ML-r2SCAN+rVV10 gives Ba3Ge4Te (I4/mcm, tetragonal) a bulk modulus B of 34.9 GPa.
ML-r2SCAN+rVV10 gives (NO)(PCl6) (Cc, monoclinic) a bulk modulus B of 11.2 GPa.